Q: What does ML-DFT (r2SCAN) give for InZn$_2$Sc (Cmcm, No. 63)?
A: The plasma frequency ω$_p$ is 4.36 eV.

Q: What does ML-DFT (r2SCAN) give for La4FeCo3Pt8Au2 (I4/mmm)?
A: The plasma frequency ω$_p$ is 2.88 eV.

Q: What does ML-DFT (r2SCAN) give for Ti$_3$SiB (P6$_3$/mmc, No. 194)?
A: The plasma frequency ω$_p$ is 3.28 eV.

Q: What does ML-r2SCAN+rVV10 give for Mo$_4$Zr$_3$ (P6$_3$/m, No. 176)?
A: The plasma frequency ω$_p$ is 3.96 eV.

Task: estimate the ML-DFT (r2SCAN) result for Nb6Ni7 (R-3m).
Answer: plasma frequency ω$_p$ 2.35 eV

Task: estimate the ML-r2SCAN, from the Fermi surface result for Rh$_3$VMo$_2$ (P2/c, No. 13).
Answer: mean free-carrier plasma frequency ω$_{pl}$ 5.10 eV

Task: estimate the ML-DFT (r2SCAN) result for Ru$_8$Ag$_{35}$Ti$_5$Ca$_7$Na (Cmm2, No. 35).
Answer: plasma frequency ω$_p$ 2.86 eV

Q: What does ML-DFT (r2SCAN) give for AlRh$_6$Sc$_5$ (Immm, No. 71)?
A: The plasma frequency ω$_p$ is 3.10 eV.

Q: What does ML-r2SCAN, from the Fermi surface give for CrSrC (P4/nmm, No. 129)?
A: The mean free-carrier plasma frequency ω$_{pl}$ is 2.49 eV.

Q: What does ML-DFT (r2SCAN) give for Sn$_2$Pd$_2$LaCa (P6$_3$/mmc, No. 194)?
A: The plasma frequency ω$_p$ is 4.20 eV.

Q: What does ML-DFT (r2SCAN) give for Au$_6$Ag$_9$S$_{20}$ (C222, No. 21)?
A: The plasma frequency ω$_p$ is 1.56 eV.

Task: estimate the ML-DFT (r2SCAN) result for Co$_2$Al$_4$Ta$_{14}$GeP$_3$C$_6$ (I-4m2, No. 119).
Answer: plasma frequency ω$_p$ 2.21 eV

Task: estimate the ML-DFT (r2SCAN) result for Y2ZnCoS (R-3m).
Answer: plasma frequency ω$_p$ 2.55 eV

Task: estimate the ML-r2SCAN+rVV10 result for CoIr2Pb6 (C2/m).
Answer: plasma frequency ω$_p$ 2.68 eV

Q: What does ML-DFT (r2SCAN) give for Hf$_3$Mg$_8$Ba$_3$ (Immm, No. 71)?
A: The plasma frequency ω$_p$ is 2.25 eV.

Task: estimate the ML-DFT (r2SCAN) result for Ni$_3$Nb$_{14}$Gd$_2$Ge$_{11}$ (Cmce, No. 64).
Answer: plasma frequency ω$_p$ 2.08 eV